Estimated by a model fitted to DFT

{"compound": "wurtzite ZnO", "system": "single Ga atom replacing Zn and a single Cr interstitial on neighbouring sites", "method": "ML-predicted HSE06", "complex binding energy, Ga_Zn(+1) + Cr_i(+2) → Ga_Zn–Cr_i(+3) [eV]": -1.06}
{"compound": "SiC", "space_group": "F-43m", "system": "P atom at an interstitial site with charge +3, 3C", "method": "ML-predicted r2SCAN", "activation energy for migration [eV]": 2.54}
{"compound": "wurtzite AlN", "system": "B on Al's site next to interstitial Na", "method": "estimated HSE06", "stabilization energy of the pair in B_Al(0) + Na_i(-1) → B_Al–Na_i(-1) [eV]": 1.16}
{"compound": "hcp Ti", "system": "substitutional As on the Ti sublattice diffusing with a Ti vacancy", "method": "surrogate r2SCAN", "migration barrier [eV]": 0.97}
{"compound": "zinc-blende CdTe", "space_group": "F-43m", "system": "As at a site normally held by Te paired with Se at a site normally held by Te at nearest-neighbour distance", "method": "ML-estimated HSE06", "remark": "shallow levels aren't counted", "transition level above valence band (+1/-1) [eV]": 0.24}
{"compound": "monoclinic HfO2", "system": "Y_Hf-K_i pair", "method": "ML-estimated HSE06", "remark": "shallow levels aren't counted", "charge transition level (+1/0) below the conduction band minimum [eV]": 5.39}
{"compound": "wurtzite BeO", "system": "complex of As at a Be site and Hf in place of one Be atom", "method": "ML-HSE06", "binding energy with the Fermi level at mid-gap [eV]": -0.13}
{"compound": "ZrO2", "system": "Ni interstitial in charge state 0, tetragonal", "method": "ML-predicted HSE06", "energy barrier for diffusion (excluding formation) [eV]": 1.31}
{"compound": "hafnon (HfSiO4)", "system": "F at a site normally held by O and Ag at a site normally held by Hf on neighbouring sites", "method": "ML-estimated HSE06", "remark": "shallow levels aren't counted", "ε(-1/-2) above the valence band maximum [eV]": 1.87}
{"compound": "low quartz (SiO2)", "system": "F on the O sublattice immediately neighbouring a single Na interstitial", "method": "estimated HSE06", "neutral complex dissociation energy [eV]": 4.2}
{"compound": "θ-Al2O3", "system": "In_Al substitution paired with a copper atom at an interstitial site", "method": "ML-HSE06", "binding energy for In_Al(0) + Cu_i(+3) → In_Al–Cu_i(+3) [eV]": -0.01}
{"compound": "silicon", "system": "complex of a single Ge atom replacing Si and the K interstitial at nearest-neighbour separation", "method": "surrogate HSE06", "binding energy (positive if they attract) (Ge_Si(0) + K_i(+1) → Ge_Si–K_i(+1)) [eV]": 0.05}
{"compound": "wurtzite GaN", "system": "Li on Ga's site next to Sb on Ga's site", "method": "ML-predicted HSE06", "binding energy (positive if they attract) (Li_Ga(-2) + Sb_Ga(+2) → Li_Ga–Sb_Ga(0)) [eV]": 1.91}
{"compound": "LaAlO3", "space_group": "R-3c", "system": "tin migration by the interstitial mechanism, rhombohedral, charge +2", "method": "ML-predicted r2SCAN", "migration enthalpy [eV]": 1.54}
{"compound": "HfZrO4", "space_group": "Pc", "system": "Sr at a site normally held by Zr next to one Si atom in place of a host Hf atom, an ordered alloy", "method": "ML-estimated HSE06", "binding energy of the pair in charge state 0 [eV]": 1.6}
{"compound": "YF3", "space_group": "Pnma", "system": "interstitially diffusing Br [+1], orthorhombic", "method": "ML-predicted r2SCAN", "long-range migration barrier [eV]": 0.89}